| formula | space group | system | theory | remark | result |
|---|---|---|---|---|---|
| amorphous titanium-lanthanum-aluminum (49 at.% Ti, 43 at.% La and 8 at.% Al) | - | - | ML-r2SCAN meta-GGA | a learned potential made the glass; the modulus is about 15% above a fully relaxed glass's | Young's modulus of elasticity 40.6 GPa |
| BiVHo$_2$Y$_2$O$_6$ | I4/mmm | (100) face | ML-r2SCAN meta-GGA | - | vacuum work function 2.64 eV |
| SnSr$_2$GeN$_4$ | P2$_1$ | - | ML-r2SCAN meta-GGA | - | estimated E$_{gap}$ 2.08 eV |
| Sn(101)/single-layer Bi$_2$Te$_3$ | - | - | ML-r2SCAN+rVV10 | - | unrelaxed W$_{sep}$ 0.41 J/m² |